crystal  space group  method  remark  result
HfZn4As2O11  P21/m  ML-r2SCAN meta-GGA  -  shear modulus 56 GPa
Hf₆N₂Ti (21̄1̄1) surface  P3̄1m  ML-r2SCAN meta-GGA  -  specific surface energy 1.96 J/m2
CuIn5Se8  P-42m  ML-r2SCAN+rVV10  -  hole effective mass m_p* 1.42 m₀
ZnMn2O4  Cc  ML-r2SCAN+U  -  hole effective mass m_p* 3.06 m₀
Ho2RuSn6  Cmmm  ML-r2SCAN meta-GGA  -  resistivity ρ at 300 K 25.7 μΩ-cm
Cu₂S₅Sr₂Th (101̄) surface  C2/m  ML-r2SCAN meta-GGA  -  IP 5.06 eV
CdTe(001) with an Y₅Si₃ overlayer  -  ML-r2SCAN with HSE06 band edges  this method failed a lab check  barrier height Φ_Bn 0.05 eV
crystalline Ni₃Ti–a-ZrO₂ interface, with 4.5 O/nm² at the interface  -  ML-r2SCAN meta-GGA  a learned potential made the glass  unrelaxed W_sep 4.03 J/m2